ordered Y₅SiSn₀.₇₅Ge₀.₂₅P₃ in Cmmm, no. 65 by ML-r²SCAN+rVV10 => bandwidth of hyperbolic dispersion 0.000 eV
Ba8O in I4/mmm by ML-DFT (r2SCAN) => ratio of absorption cross-section to particle volume for a small sphere suspended in water at wavelengths of 400 to 700 nm 47.8 μm²/μm³